Machine-learning estimates, not calculations

surrogate r2SCAN+rVV10 run on ytterbium(111)/Sb2Te2Se(0001) junction (remark: this method failed a lab check: work of separation) finished: work of separation (WoS) = 1.72 J/m²
surrogate r2SCAN+rVV10 run on pentavanadium trisilicide (100)/terbium arsenide (100) junction finished: work of separation (WoS) = 2.55 J/m²
surrogate r2SCAN+rVV10 run on niobium(110)/molybdenum mononitride (10-10) junction finished: work of separation (WoS) = 4.8 J/m²
surrogate r2SCAN+rVV10 run on NbRu(111)/molybdenum mononitride (10-11) junction finished: work of separation (WoS) = 4.01 J/m²
surrogate r2SCAN+rVV10 run on NbRu(101)/bismuth oxytelluride (103) junction (remark: this method failed a lab check: work of separation) finished: work of separation (WoS) = 2.51 J/m²
surrogate r2SCAN+rVV10 run on barium carbonate (101)/gallium phosphide (100) junction finished: work of separation (WoS) = 0.76 J/m²
surrogate r2SCAN+rVV10 run on NbIr3(111)/tungsten mononitride (10-10) junction finished: work of separation (WoS) = 2.84 J/m²
surrogate r2SCAN+rVV10 run on Ni2In3(01-11)/lithium(110) junction finished: work of separation (WoS) = 1.87 J/m²
surrogate r2SCAN+rVV10 run on Zr5Si3(0001)/nickel germanide (101) junction finished: work of separation (WoS) = 3.86 J/m²
surrogate r2SCAN+rVV10 run on Im-3m W(110) on R-3m CdCN2(01-12) (remark: this method failed a lab check: work of separation) finished: work of separation (WoS) = 1.75 J/m²
surrogate r2SCAN+rVV10 run on FeNi3(111)/Pm(0001) junction finished: work of separation (WoS) = 3.43 J/m²
surrogate r2SCAN+rVV10 run on P63/mmc Ti(10-10) on P63/mmc MoSe2(0001) (remark: this method failed a lab check: work of separation) finished: work of separation (WoS) = 1.77 J/m²